Estimated by a model fitted to DFT

monoclinic HfO2 (P2_1/c), complex formed by Fe on the Hf site and N on the O site | estimated hybrid DFT (HSE06) (remark: shallow levels aren't counted) | (+5/+4) thermodynamic transition level above the valence band edge: 0.28 eV